Estimated by a model fitted to DFT

With estimated HSE06, we obtain for the Ge_Be-Na_Be pair in wurtzite BeO in P63mc (remark: shallow levels aren't counted) a -1/-3 level relative to the VBM of 8.63 eV.
Calculations on a complex of B substituting for Ga and substitutional Li on the Ga sublattice in zinc-blende GaAs with surrogate HSE06 (remark: shallow levels aren't counted) yield a 0/-1 level, VBM-referenced of 0.08 eV.
Calculations on a complex of copper on the gallium site and a rhenium atom occupying a gallium site in CuAu-I ordered InGaAs2 in P-4m2 (an ordered alloy) with ML-HSE06 (remark: shallow levels aren't counted) yield a transition level above valence band (0/-1) of 0.56 eV.
With ML-estimated HSE06, we obtain for a single Cu interstitial immediately neighbouring a single Be interstitial in α-quartz SiO2 (remark: shallow levels aren't counted) a +3/+1 ionization level above the VBM of 3.08 eV.
With ML-HSE06, we obtain for substitutional Cl on the N site as a nearest neighbour of substitutional Li on the Ga site in wurtzite GaN (remark: shallow levels aren't counted) a +1/0 thermodynamic level (from VBM) of 0.36 eV.
With estimated HSE06, we obtain for bromine in place of one oxygen atom next to a potassium atom at an interstitial site in bixbyite In2O3 in Ia-3 (remark: shallow levels aren't counted) a transition level above valence band (+4/+2) of 0.06 eV.
With surrogate HSE06, we obtain for a single Mg atom replacing Si in the first coordination shell of S on the C sublattice in 4H-SiC (remark: shallow levels aren't counted) a transition level above valence band (+1/0) of 0.34 eV.
With ML-estimated HSE06, we obtain for Cd replacing a Hf atom beside Ba in place of one Hf atom in monoclinic HfO2 in P21/c (remark: shallow levels aren't counted) a ε(+1/0) − E_V of 0.57 eV.
With ML-HSE06, we obtain for the 1NN complex of F at a site normally held by O with C on the La sublattice in hexagonal La2O3 (remark: shallow levels aren't counted) a transition level above valence band (+2/-2) of 3.91 eV.
With surrogate HSE06, we obtain for a Ta atom occupying a Sn site paired with a Be_i interstitial in tetragonal SnO (remark: shallow levels aren't counted) a +3/+1 charge-state transition energy above the VBM of 0.57 eV.
Calculations on Mg in place of one Ce atom next to a missing Ce atom in ceria (CeO2) in Fm-3m with ML-predicted HSE06 (remark: shallow levels aren't counted) yield a transition level above valence band (-4/-6) of 2.04 eV.
Calculations on the first-neighbour pair formed by Te substituting for O and Ca substituting for Ti in anatase TiO2 with estimated HSE06 (remark: shallow levels aren't counted) yield a +6/+4 level, VBM-referenced of 1.24 eV.
With ML-HSE06, we obtain for the Ga_Hf-La_Hf complex in HfZrO4 in Pc (an ordered alloy) (remark: shallow levels aren't counted) a +2/+1 level relative to the VBM of 0.45 eV.
Calculations on the B_Ti-Fe_Ti complex in tetragonal SrTiO3 in I4/mcm with ML-estimated HSE06 (remark: shallow levels aren't counted) yield a location of ε(-2/-3) above the valence band edge of 3.11 eV.
With estimated HSE06, we obtain for F on O's site next to O on Al's site in α-Al2O3 (remark: shallow levels aren't counted) a location of ε(+1/0) above the valence band edge of 3.26 eV.
Calculations on a F interstitial beside a Zr_Ca substitution in fluorite CaF2 with surrogate HSE06 (remark: shallow levels aren't counted) yield a (+1/0) level measured from the valence band maximum of 7.09 eV.
With ML-HSE06, we obtain for a complex of a Mo vacancy and an extra, interstitial Be atom in 2H-MoS2 (remark: shallow levels aren't counted) a (-1/-2) level measured from the valence band maximum of 1.29 eV.
Calculations on a vacancy of Zr next to interstitial vanadium (V, which isn't a vacancy) in monoclinic ZrO2 in P21/c with ML-estimated HSE06 (remark: shallow levels aren't counted) yield a (+2/+1) CTL above the VBM of 0.94 eV.
With surrogate HSE06, we obtain for the 1NN complex of a single Be atom replacing La with the As-on-La substitution in rhombohedral LaAlO3 (remark: shallow levels aren't counted) a +2/+1 level relative to the VBM of 0.56 eV.
Calculations on the P_B-O_i complex in zinc-blende BAs with ML-estimated HSE06 (remark: shallow levels aren't counted) yield a E(+1/0) − E_VBM of 1.15 eV.
With ML-estimated HSE06, we obtain for P substituting for Se in the first coordination shell of Si on the W sublattice in 2H-WSe2 in P63/mmc (remark: shallow levels aren't counted) a ε(-2/-3) referenced to the valence band edge of 1.37 eV.
Calculations on F at an interstitial site directly beside one Li atom in place of a host Ga atom in zinc-blende GaP with surrogate HSE06 (remark: shallow levels aren't counted) yield a -2/-3 charge-state transition energy above the VBM of 1.46 eV.
With surrogate HSE06, we obtain for a nearest-neighbor pair of a Cl_i interstitial and antimony at a tin site in rutile SnO2 (remark: shallow levels aren't counted) a E(+1/0) − E_VBM of 2.84 eV.
With ML-HSE06, we obtain for a single N atom replacing B next to Ti substituting for B in h-BN in P63/mmc (remark: shallow levels aren't counted) an energy of the +1/0 transition above the valence band top of 2.71 eV.